Estimates for ideal, clean interfaces

ML-predicted r2SCAN+rVV10 gives SiTe$_2$(01$\bar{1}$1) (P$\bar{3}$m1) with a TiRu(111) (Pm$\bar{3}$m) overlayer a W$_{sep}$ of 3.68 J m-2.

ML-predicted r2SCAN+rVV10 gives Fe$_3$Al(100) (Fm$\bar{3}$m) with a TiGe$_2$(111) (Fddd) overlayer a W$_{sep}$ of 3.39 J m-2.

ML-predicted r2SCAN+rVV10 gives InGaN$_2$(110) (Pmc2$_1$) [wurtzite (10-10)] with a Ru(0001) (P6$_3$/mmc) overlayer (remark: this method failed a lab check: work of separation) a W$_{sep}$ of 2.42 J m-2.

ML-predicted r2SCAN+rVV10 predicts that Fm-3m Ir(110) on Fm-3m KI(100) (remark: this method failed a lab check: work of separation) has a W$_{sep}$ of 0.73 J m-2.

ML-predicted r2SCAN+rVV10 predicts that CaBr$_2$(100) (Pnnm) with an Ir$_3$Si$_4$(100) (Pnma) overlayer (remark: this method failed a lab check: work of separation) has a W$_{sep}$ of 0.47 J m-2.

ML-predicted r2SCAN+rVV10 predicts that BAs(110) (F$\bar{4}$3m) with a PrMg$_2$(110) (Fd$\bar{3}$m) overlayer (remark: this method failed a lab check: work of separation) has a W$_{sep}$ of 2.51 J m-2.

ML-predicted r2SCAN+rVV10 gives the Zr(0001)/B-terminated ScB$_2$(11$\bar{2}$1) (aluminium diboride structure) interface (remark: this method has passed no lab check, and failed one on pairs that react) a W$_{sep}$ of 4.96 J m-2.

ML-predicted r2SCAN+rVV10 predicts that Ni$_3$Ge(100) (Pm$\bar{3}$m) with a PdGe(101) (Pnma) overlayer has a W$_{sep}$ of 4.28 J m-2.